Compound	Functional	Remark	Predicted Tauc gap [eV]
a-BaAsSe (atomic ratio Ba:As:Se = 47:31:22)	ML-r2SCAN with HSE06's shift	a learned potential made the glass; this method failed a lab check	2.0
a-Y–Sc–O (26.4 at.% Y, 13.6 at.% Sc and 60 at.% O)	ML-r2SCAN with HSE06's shift	a learned potential made the glass; this method failed a lab check	5.3
a-Al–Y–O (28.8 at.% Al, 11.2 at.% Y and 60 at.% O)	ML-r2SCAN with HSE06's shift	a learned potential made the glass; this method failed a lab check	5.8
amorphous Cu89Ba11 oxynitride with 37% N	ML-r2SCAN with HSE06's shift	a learned potential made the glass; this method failed a lab check	2.5
amorphous Si54Fr32Ta14 oxide	ML-r2SCAN with HSE06's shift	a learned potential made the glass; this method failed a lab check	5.4
a-Si–B–Na–O (20.9 at.% Si, 9.5 at.% B, 9.1 at.% Na and 60.6 at.% O)	ML-r2SCAN with HSE06's shift	a learned potential made the glass; this method failed a lab check	6.7
a-Hf–B–Mg–O (26.9 at.% Hf, 6.6 at.% B, 1.4 at.% Mg and 65.1 at.% O)	ML-r2SCAN with HSE06's shift	a learned potential made the glass; this method failed a lab check	5.6
amorphous As28Ge66S6	ML-r2SCAN with HSE06's shift	a learned potential made the glass; this method failed a lab check	0.4
a-Al–In–O (36 at.% Al, 4 at.% In and 60 at.% O)	ML-r2SCAN with HSE06's shift	a learned potential made the glass; this method failed a lab check	4.5
amorphous Ti89W11 oxide	ML-r2SCAN with HSE06's shift	a learned potential made the glass; this method failed a lab check	3.9
a-TiGeTeSe (atomic ratio Ti:Ge:Te:Se = 62:18:10:10)	ML-r2SCAN with HSE06's shift	a learned potential made the glass; this method failed a lab check	2.7
a-InGeSiTe (atomic ratio In:Ge:Si:Te = 4:23:7:66)	ML-r2SCAN with HSE06's shift	a learned potential made the glass; this method failed a lab check	0.6
a-Si–Ca–O–N (29.2 at.% Si, 10.3 at.% Ca, 44.2 at.% O and 16.3 at.% N)	ML-r2SCAN with HSE06's shift	a learned potential made the glass; this method failed a lab check	5.5
a-Zr–Si–O (22 at.% Zr, 11.3 at.% Si and 66.7 at.% O)	ML-r2SCAN with HSE06's shift	a learned potential made the glass; this method failed a lab check	5.4
a-Ta–Sr–O (20.5 at.% Ta, 14.2 at.% Sr and 65.3 at.% O)	ML-r2SCAN with HSE06's shift	a learned potential made the glass; this method failed a lab check	5.1
a-GeTeSe (atomic ratio Ge:Te:Se = 15:57:28)	ML-r2SCAN with HSE06's shift	a learned potential made the glass; this method failed a lab check	0.8